# Neural-network predictions for real and hypothetical materials

| formula | symmetry | functional | band-gap shift per unit pressure [meV/GPa] |
|---|---|---|---|
| CaP2Se3S3 | R3, No. 146 | ML-r²SCAN+rVV10 | -81 |